Predictions of a model fitted to DFT for materials that may not exist.

Crystal & Functional & Remark & Electron barrier from the first layer into the second [eV] \\
\hline
interface of InₓGa₁₋ₓAs (x = 0.4375) with In₀.₆₈₇₅Al₀.₃₁₂₅As₀.₃₁₂₅P₀.₆₈₇₅ on Zn₀.₆₂₅Cd₀.₃₇₅Se(001) & ML-HSE06+SOC & this method failed a lab check & 0.5 \\
interface of AlₓGa₁₋ₓAs (x = 0.125) with GaAs₁₋ₓSbₓ (x = 0.0625) on Ge(110) & ML-HSE06+SOC & this method failed a lab check & -0.1 \\
interface of InAs₁₋ₓSbₓ (x = 0.0625) with InAs₁₋ₓPₓ (x = 0.25) on GaSb(001) & ML-HSE06+SOC & this method failed a lab check & 0.1 \\
In0.625Ga0.375As/Al0.875Ga0.125Sb on GaSb(110) & ML-HSE06+SOC & this method failed a lab check & 1.5 \\
interface of InAs with In₀.₀₆₂₅Al₀.₆₂₅Ga₀.₃₁₂₅Sb on InAs(110) & ML-HSE06+SOC & this method failed a lab check & 1.3 \\
interface of Si₀.₃₇₅Ge₀.₅₉₃₇₅Sn₀.₀₃₁₂₅ with ZnS₁₋ₓTeₓ (x = 0.5) on Si₀.₅Ge₀.₅(001) & ML-HSE06+SOC & this method failed a lab check & 0.3 \\
interface of Hg₀.₄₃₇₅Cd₀.₅₆₂₅S₀.₃₇₅Se₀.₆₂₅ with AlₓGa₁₋ₓSb (x = 0.0625) on InAs(001) & ML-HSE06+SOC & this method failed a lab check & 1.0 \\
interface of InₓAl₁₋ₓP (x = 0.25) with ZnS₀.₃₁₂₅Se₀.₁₂₅Te₀.₅₆₂₅ on Ge(110) & ML-HSE06+SOC & this method failed a lab check & 0.3 \\
interface of In₀.₁₂₅Al₀.₀₆₂₅Ga₀.₈₁₂₅As with InP on InP(001) & ML-HSE06+SOC & this method failed a lab check & 0.1 \\
CdS0.6875Te0.3125/AlSb on GaSb(001) & ML-HSE06+SOC & this method failed a lab check & 1.1 \\
interface of Al₀.₉₃₇₅Ga₀.₀₆₂₅As₀.₅₆₂₅P₀.₄₃₇₅ with Si₁₋ₓGeₓ (x = 0.28125) on Si₀.₇₅Ge₀.₂₅(001) & ML-HSE06+SOC & this method failed a lab check & 0.0 \\
interface of In₀.₃₇₅Al₀.₆₂₅As₀.₃₇₅P₀.₆₂₅ with InₓGa₁₋ₓP (x = 0.1875) on In₀.₀₆₂₅Al₀.₉₃₇₅P(001) & ML-HSE06+SOC & this method failed a lab check & 0.4 \\
interface of MgSe with AlAs₁₋ₓSbₓ (x = 0.4375) on InAs(001) & ML-HSE06+SOC & this method failed a lab check & -0.1 \\
interface of CdSe with ZnₓCd₁₋ₓTe (x = 0.9375) on ZnTe(001) & ML-HSE06+SOC & this method failed a lab check & 1.3 \\
interface of MgS₁₋ₓTeₓ (x = 0.0625) with CdₓMg₁₋ₓS (x = 0.5625) on Ge(110) & ML-HSE06+SOC & this method failed a lab check & -0.8 \\
Al0.75Ga0.25As/In0.1875Al0.125Ga0.6875As on GaAs(001) & ML-HSE06+SOC & this method failed a lab check & -0.3 \\
interface of InAs₁₋ₓPₓ (x = 0.5625) with MgS on In₀.₂₅Al₀.₇₅Sb(001) & ML-HSE06+SOC & this method failed a lab check & 1.2 \\
In0.1875Al0.125Ga0.6875As0.375P0.625/GaP0.6875Sb0.3125 on GaAs0.5P0.5(110) & ML-HSE06+SOC & this method failed a lab check & -0.1 \\
interface of Si₀.₆₂₅Ge₀.₃₄₃₇₅Sn₀.₀₃₁₂₅ with Si₁₋ₓGeₓ (x = 0.25) on GaAs(001) & ML-HSE06+SOC & this method failed a lab check & -0.2 \\
interface of InₓAl₁₋ₓAs (x = 0.8125) with AlₓGa₁₋ₓSb (x = 0.4375) on InP(001) & ML-HSE06+SOC & this method failed a lab check & 0.8 \\
In0.8125Ga0.1875As/In0.4375Al0.1875Ga0.375As on In0.5Al0.5P(001) & ML-HSE06+SOC & this method failed a lab check & 0.4 \\
In0.125Al0.875P/Al0.8125Ga0.1875As on GaAs0.8125P0.1875(001) & ML-HSE06+SOC & this method failed a lab check & 0.4 \\
interface of AlAs₁₋ₓPₓ (x = 0.1875) with In₀.₃₁₂₅Al₀.₆₈₇₅As₀.₃₁₂₅P₀.₆₈₇₅ on In₀.₄₃₇₅Ga₀.₅₆₂₅P(001) & ML-HSE06+SOC & this method failed a lab check & 0.1 \\
Ge/Si0.875Ge0.125 on Ge(110) & ML-HSE06+SOC & this method failed a lab check & -0.4 \\